Properties predicted by machine learning for known or invented materials:

[ML-DFT (r2SCAN)] interface between NiPb and amorphous SiO2 (remark: a learned potential made the glass; this method failed a lab check): WF_eff = 3.97 eV
[ML-DFT (r2SCAN)] interface between TaBa and amorphous SiO2 (remark: a learned potential made the glass; this method failed a lab check): WF_eff = 2.80 eV
[ML-DFT (r2SCAN)] interface between Ag3Ti and amorphous HfSiO4, with 2 O/nm² at the interface (remark: a learned potential made the glass; this method failed a lab check): WF_eff = 4.35 eV
[ML-DFT (r2SCAN)] interface between crystalline MoNb and amorphous HfSiO4 (remark: a learned potential made the glass; this method failed a lab check): WF_eff = 4.17 eV
[ML-DFT (r2SCAN)] interface between Y3La and amorphous Al2O3 (remark: a learned potential made the glass; this method failed a lab check): WF_eff = 3.42 eV
[ML-DFT (r2SCAN)] interface between crystalline Y3Al and amorphous HfSiO4, with 7 O/nm² at the interface (remark: a learned potential made the glass; this method failed a lab check): WF_eff = 3.60 eV
[ML-DFT (r2SCAN)] CuNb on amorphous HfO2 (remark: a learned potential made the glass; this method failed a lab check): WF_eff = 3.88 eV
[ML-DFT (r2SCAN)] crystalline W3ZrN4 on amorphous ZrO2 (remark: a learned potential made the glass; this method failed a lab check): WF_eff = 4.24 eV
[ML-DFT (r2SCAN)] largely disordered Cd on amorphous HfSiO4 (remark: a learned potential made the glass; this method failed a lab check): WF_eff = 4.12 eV
[ML-DFT (r2SCAN)] interface between CoZr and amorphous HfO2 (remark: a learned potential made the glass; this method failed a lab check): WF_eff = 3.54 eV
[ML-DFT (r2SCAN)] largely disordered AlBa on amorphous SiO2 (remark: a learned potential made the glass; this method failed a lab check): WF_eff = 2.79 eV
[ML-DFT (r2SCAN)] Ti3In on amorphous Al2O3 with 4.5 O/nm² between them (remark: a learned potential made the glass; this method failed a lab check): WF_eff = 3.87 eV
[ML-DFT (r2SCAN)] interface between largely disordered Mo3Ca and amorphous Al2O3, with 4.5 O/nm² at the interface (remark: a learned potential made the glass; this method failed a lab check): WF_eff = 3.37 eV
[ML-DFT (r2SCAN)] interface between largely disordered La3Cr and amorphous ZrO2 (remark: a learned potential made the glass; this method failed a lab check): WF_eff = 3.53 eV
[ML-DFT (r2SCAN)] Fe3Nb on amorphous Al2O3 with 4.5 O/nm² between them (remark: a learned potential made the glass; this method failed a lab check): WF_eff = 4.57 eV
[ML-DFT (r2SCAN)] interface between crystalline HfTaN2 and amorphous SiO2 (remark: a learned potential made the glass; this method failed a lab check): WF_eff = 4.52 eV
[ML-DFT (r2SCAN)] interface between crystalline MoNb and amorphous HfO2, with 7 O/nm² at the interface (remark: a learned potential made the glass; this method failed a lab check): WF_eff = 4.30 eV
[ML-DFT (r2SCAN)] interface between MoC and amorphous HfSiO4 (remark: a learned potential made the glass; this method failed a lab check): WF_eff = 4.30 eV
[ML-DFT (r2SCAN)] interface between crystalline Zr3MoN4 and amorphous ZrO2, with 4.5 O/nm² at the interface (remark: a learned potential made the glass; this method failed a lab check): WF_eff = 4.23 eV
[ML-DFT (r2SCAN)] interface between LaZn and amorphous ZrO2 (remark: a learned potential made the glass; this method failed a lab check): WF_eff = 3.59 eV
[ML-DFT (r2SCAN)] interface between crystalline Ir3Ni and amorphous HfSiO4, with 7 O/nm² at the interface (remark: a learned potential made the glass; this method failed a lab check): WF_eff = 6.30 eV
[ML-DFT (r2SCAN)] interface between Zn and amorphous Al2O3 (remark: a learned potential made the glass; this method failed a lab check): WF_eff = 3.88 eV
[ML-DFT (r2SCAN)] interface between Nb3V and amorphous ZrO2 (remark: a learned potential made the glass; this method failed a lab check): WF_eff = 3.89 eV
[ML-DFT (r2SCAN)] interface between largely disordered PdTi and amorphous ZrO2, with 2 O/nm² at the interface (remark: a learned potential made the glass; this method failed a lab check): WF_eff = 3.71 eV